ML-r2SCAN gives tetragonal Ti2Os2SnSb (space group No. 122) (remark: without LO-TO splitting) a top zone-centre optical mode of 258 cm-1.